Estimated by a model fitted to DFT

{"formula": "3C-silicon carbide", "sg": "#216", "case": "K interstitial adjacent to a Ca atom occupying a Si lattice site", "xc": "surrogate HSE06", "remark": "shallow levels aren't counted", "E_CBM - E(+1/0) [eV]": 1.88}
{"formula": "wurtzite aluminum nitride", "case": "C interstitial adjacent to the N vacancy", "xc": "surrogate HSE06", "association energy for V(N)[0] + C(i)[-2] ⇌ (V(N)-C(i))[-2] (positive if bound) [eV]": 2.7}